ML estimates for known or invented materials (not simulated directly)

When C8H18S2Te (C2/c, no. 15) is calculated with ML-r2SCAN+rVV10, the estimated band gap is 2.9 eV.